{"formula": "Ni2Ge on GaSb(001)", "xc": "ML-r2SCAN with HSE06 band edges", "remark": "this method failed a lab check", "Schottky barrier Φ_n [eV]": 0.39}
{"formula": "YZn3 on β-Ga2O3(100)", "xc": "ML-r2SCAN with HSE06 band edges", "remark": "this method failed a lab check", "Schottky barrier Φ_n [eV]": 0.05}
{"formula": "molybdenum disilicide/aluminum antimonide (110) Schottky contact", "xc": "ML-r2SCAN with HSE06 band edges", "remark": "this method failed a lab check", "Schottky barrier Φ_n [eV]": 0.94}
{"formula": "YNi3/silicon(110) Schottky contact", "xc": "ML-r2SCAN with HSE06 band edges", "remark": "this method failed a lab check", "Schottky barrier Φ_n [eV]": 0.42}